| Compound | Symmetry | Functional | Remark | Maximum zone-center phonon frequency (no LO-TO splitting) [cm⁻¹] |
|---|---|---|---|---|
| Ca5V2O10 | P2_1/c, no. 14 | ML-DFT (r2SCAN) | without LO-TO splitting | 912 |
| ZnTa2O6 | Imm2, no. 44 | ML-DFT (r2SCAN) | without LO-TO splitting | 902 |
| Na2ZnCoF6 | P2_1/c, no. 14 | ML-r2SCAN+U | without LO-TO splitting | 507 |
| Sr6Zn23 | Fm-3m | ML-DFT (r2SCAN) | without LO-TO splitting | 197 |